Surrogate-model predictions

## baddeleyite-type HfO2, Mo on Hf's site next to interstitial K
ML-HSE06 results
binding energy (positive if they attract) (Mo_Hf(+1) + K_i(+1) → Mo_Hf–K_i(+2)): -0.06 eV

## rutile GeO2, interstitial Cu atom and As occupying one Ge site on neighbouring sites
surrogate HSE06 results
remark: shallow levels aren't counted
thermodynamic charge transition level (+2/0) from the valence band: 2.9 eV

## anatase TiO2, C on O's site next to Cl on O's site
ML-predicted HSE06 results
remark: shallow levels aren't counted
ε(+7/+5) referenced to the valence band edge: 2.37 eV

## bixbyite In2O3 in Ia-3, complex of the Se-on-O substitution and an empty O lattice site at nearest-neighbour separation
estimated HSE06 results
energy gain upon Se_O(+2) + v_O(+2) → Se_O–v_O(+4): -0.58 eV

## BN in F-43m, nearest-neighbor pair of interstitial carbon and fluorine at a nitrogen site
estimated HSE06 results
remark: shallow levels aren't counted
+2/+1 level, VBM-referenced: 1.73 eV

## fluorite CaF2, As atom at an interstitial site [-1]
ML-HSE06 results
rate-limiting migration barrier: 0.71 eV

## fluorite-type NiSi2, interstitial F atoms
ML-estimated r2SCAN results
migration enthalpy: 0.64 eV

## zinc-blende BAs, Au in interstitial configuration [+1]
ML-r2SCAN results
energy barrier for diffusion (excluding formation): 1.08 eV

## zinc-blende InP, B substituting for In next to O replacing a P atom
surrogate HSE06 results
complex binding energy with E_F at the conduction band's bottom: 0.42 eV

## CdTe, interstitial C with charge -2, zinc-blende
estimated r2SCAN results
hopping barrier for long-range diffusion: 0.88 eV

## orthorhombic Si2N2O, O-on-N substitution as a nearest neighbour of an interstitial N atom
ML-HSE06 results
binding energy (positive if they attract) (O_N(0) + N_i(-1) → O_N–N_i(-1)): 3.61 eV

## zinc-blende ZnS in F-43m, C_S-Te_S pair
surrogate HSE06 results
binding energy (attraction positive) for C_S(0) + Te_S(0) → C_S–Te_S(0): 0.65 eV